ML estimates for materials that may not exist (not simulated directly)

[ML-DFT-r2SCAN] Y2MoO6 in I41/acd: static permittivity = 15.4
[ML-r²SCAN and r²SCAN+rVV10] Cs4In4Te4Se3S in Cc: static permittivity = 9.2
[ML-DFT-r2SCAN] trigonal Cs2InP2 in P-3m1: static permittivity = 10.3
[ML-DFT-r2SCAN] orthorhombic LiLa(CTe3)2 in C222: static permittivity = 16.7
[ML-PBE0] rhombohedral Cs2RbNbO4 in R-3: static permittivity = 7.9
[ML-r²SCAN and r²SCAN+rVV10] NaSc2PS2 in P-3m1: static permittivity = 19.9
[ML-DFT-r2SCAN] La3LiSiS7 in Cmcm: static permittivity = 15.7
[ML-r²SCAN and r²SCAN+rVV10] orthorhombic C12H8N2O4Zn in Fdd2: static permittivity = 4.12
[ML-DFT-r2SCAN] monoclinic Sc2As6Se9O9 in C2/c: static permittivity = 10.7
[ML-r²SCANh] monoclinic Lu4W2S9O3 in C2/m: static permittivity = 10.8
[ML-r²SCAN and r²SCAN+rVV10] orthorhombic BaZrSc2Te4Se2 in Pnma: static permittivity = 22.6
[ML-r²SCANh] monoclinic copper germanium sulphide (Cu2GeS3) in Cc: static permittivity = 11.9
[ML-DFT-r2SCAN] triclinic CaZn2(NO4)2 in P-1: static permittivity = 7.1
[ML-DFT-r2SCAN] rhombohedral LaSc(BO3)2 in R-3: static permittivity = 16.1
[ML-r²SCANh] Sr2BiNbO6 in R-3: static permittivity = 77
[ML-r²SCAN+U+rVV10 and HSE06] Tl2WCl6 in C2/m: static permittivity = 12.5
[ML-r²SCAN0] hexagonal neodymium orthoarsenate (NdAsO4) in P6222: static permittivity = 8.0
[ML-DFT-r2SCAN] Fr3Sr3MgF11 in P1: static permittivity = 8.8
[ML-r²SCAN+U, with HSE06's ε∞] monoclinic Rh2ZrO5 in P21/c: static permittivity = 16.9
[ML-r²SCANh] orthorhombic cadmium tin nitride (CdSnN2) in Pna21: static permittivity = 12.7
[ML-DFT-r2SCAN] rhombohedral Ca2Pd3O8 in R-3m: static permittivity = 10.3
[ML-r²SCAN and r²SCAN+rVV10] monoclinic Ge4SeS3 in Pm: static permittivity = 21.0
[ML-r²SCAN and r²SCAN+rVV10] monoclinic SbAsC2 in Cc: static permittivity = 12.6
[ML-r²SCAN+U+rVV10 and HSE06] triclinic Cs7VFe3Br17 in P1: static permittivity = 6.32
[ML-r²SCAN and r²SCAN+rVV10] BeP2Se6 in C2: static permittivity = 9.2
[ML-DFT-HSE06] rhombohedral nickel(II) stannate (NiSnO3) in R-3: static permittivity = 10.4
[ML-DFT-r2SCAN] monoclinic K2CuP4O12 in Pc: static permittivity = 5.69
[ML-DFT-r2SCAN] cubic RaAs2O6 in P213: static permittivity = 10.5
[ML-r²SCAN+U and HSE06] inverse weberite MnVF5·2H2O: static permittivity = 6.45
[ML-DFT-r2SCAN] Ca(SCN)2 in C2/c: static permittivity = 7.9
[ML-r²SCAN+rVV10] tetragonal K2Mg6Te7 in P42nm: static permittivity = 8.9
[ML-DFT-r2SCAN] orthorhombic Hf2TiO6 in Pbcn: static permittivity = 32.2